intermetallic Fe8NiRh3 (#123) | ML-r²SCAN | unscreened Drude ħω_p: 5.13 eV
intermetallic CuTl2 (#157) | ML-r²SCAN+rVV10 | unscreened Drude ħω_p: 5.83 eV
indium palladium aluminum arsenide InPd4AlAs (#123) | ML-r²SCAN | unscreened Drude ħω_p: 5.36 eV
Sc7Mn7InGa4Bi (#129) | ML-r²SCAN | unscreened Drude ħω_p: 2.22 eV
Ca7FeNi5PS21 (#123) | ML-r²SCAN+rVV10 | unscreened Drude ħω_p: 1.24 eV
Nb3AlMo3W16C (#12) | ML-r²SCAN | unscreened Drude ħω_p: 4.41 eV
YZrAs2 (P63/mmc) | ML-r²SCAN | unscreened Drude ħω_p: 3.44 eV
copper(I) arsenide (#221) | ML-r²SCAN | unscreened Drude ħω_p: 7.81 eV
magnesium gallium antimonide MgGa4Sb (#15) | ML-r²SCAN | unscreened Drude ħω_p: 5.66 eV
calcium platinum zinc silicide CaPt2ZnSi2 (#164) | ML-r²SCAN | unscreened Drude ħω_p: 6.21 eV
intermetallic Ti4WNi3 (#123) | ML-r²SCAN | unscreened Drude ħω_p: 3.80 eV
ordered BaIr2Sn0.5Ge1.5 (#115) | ML-r²SCAN | unscreened Drude ħω_p: 3.52 eV
intermetallic Ca2ZnGa6 (#12) | ML-r²SCAN | unscreened Drude ħω_p: 5.47 eV
intermetallic ScAlCu4 (#216) | ML-r²SCAN | unscreened Drude ħω_p: 2.46 eV
intermetallic TaRh3Zn2 (#123) | ML-r²SCAN | unscreened Drude ħω_p: 3.30 eV
La2ZrGe (P4/mmm) | ML-r²SCAN | unscreened Drude ħω_p: 4.11 eV